Zr5La5Ge4As2P2 (P3m1)
functional: ML-r²SCAN
estimated band gap: 0.00 eV

Y2Mg4Ti5Ni18Sn (P-4m2)
functional: ML-r²SCAN
estimated band gap: 0.00 eV

AgLa5Si3 (P-62m)
functional: ML-r²SCAN
estimated band gap: 0.00 eV

Pd5In2As (Pbam)
functional: ML-r²SCAN
estimated band gap: 0.00 eV